None of the values below was calculated or measured; each is a machine-learned estimate of what the named method would yield. Some random noise has been added.

For the Li interstitial located at the Ge(001)/Ag boundary (remark: an idealized interface), we find the surrogate r2SCAN minimum segregation energy (interface minus semiconductor interior, at the most favourable site) to be -0.6 eV.
Going by surrogate HSE06, the defect binding energy (pair and separate parts all uncharged, positive means bound) for Cr on the Mo sublattice adjacent to an added Ti atom on top of the layer in monolayer MoSe2 should be about 2.8 eV.
Here the segregation energy (minimum dopant energy over interface sites minus its energy within the semiconductor) for Sn on a host lattice site at the interface of Ge(110) with an overlayer of ScSi (remark: an idealized interface) is given by surrogate r2SCAN as about -0.2 eV.
When an interface between SrSi (relaxed from COD 1538529) and Si(110) containing substitutional Zn (remark: an idealized interface) is treated with surrogate r2SCAN, the segregation energy per dopant atom is -1.65 eV.
